Estimates, from a fitted model

Columns: ML-estimated lattice constant c [Å]; ML-estimated heat of formation [eV/at.]; ML-estimated volume per atom [Å³/atom]
tetragonal KNa2NiF6 (#139) is 11.52 -2.6 13.5
Ba2AlClN2 (R-3m) is 20.50 -1.6 22
Sr2Mn0.8Fe0.2Si2O7 (P-421m) is 5.66 -3.1 14.3
tetragonal BaFe2Ge2 (#139) is 13.75 -0.34 20
rhombohedral KTiS2 (#166) is 19.19 -1.6 21
hexagonal PrHPd (#189) is 4.109 -0.75 16.8
tetragonal Ca2LiMnN2 (#136) is 7.55 -0.8 15.2
tetragonal Dy4Ge2S3O7 (#141) is 9.12 -2.8 15.1
hexagonal Au0.6Si0.2Pt0.16Ni0.04 (#194) is 9.56 -0.14 16.0
tetragonal Sr2ZnCrO6 (#87) is 7.96 -2.4 12.2
tetragonal NdFe1.91Ni0.09Ga2 (#139) is 9.84 -0.40 17.3
tetragonal Zn0.98Mn0.02GeAs2 (#122) is 11.66 -0.21 23
Ba3SmInTe6 (R-3c) is 13.62 -1.6 36
tetragonal TbMoClO3 (#129) is 10.53 -2.7 15.7
Zr0.08Nb1.92InC (P63/mmc) is 15.45 -0.47 15.7
rhombohedral NiMnScSbO6 (#146) is 13.02 -2.3 11.1
tetragonal Li2HgO2 (#139) is 12.75 -1.5 12.7
rhombohedral Ni0.8Cu0.2O (#166) is 12.33 -1.2 9.3
Sn4.674Si0.246Pd0.95Au4.13 (P63/mmc) is 11.07 -0.24 21
tetragonal NdMn0.072Ni0.648Bi2.14 (#129) is 10.00 -0.63 26
trigonal Sr3Bi2TeO9 (#165) is 13.60 -2.1 15.2
K6MgB2O7 (P42) is 7.98 -2.3 16.0
tetragonal CsMgP (#129) is 8.01 -0.8 29
trigonal SmHo2Sb2 (#164) is 8.78 -1.2 28
hexagonal AsBaPt (#194) is 9.01 -1.1 26
trigonal KLaFePb6Cl18 (#163) is 15.16 -1.5 27
hexagonal LaPdGa (#189) is 4.603 -0.9 22
tetragonal Pt0.35Sc0.65P (#109) is 9.04 -1.2 16.5
Ti5Ni0.32Sb2.68 (I4/mcm) is 5.27 -0.62 18.5
tetragonal Co3H8Cl2O8 (#100) is 6.38 -1.0 10.3
Fe1.53Ga0.47O3 (R-3c) is 14.44 -1.8 10.1
hexagonal HfSb (#194) is 8.72 -0.72 23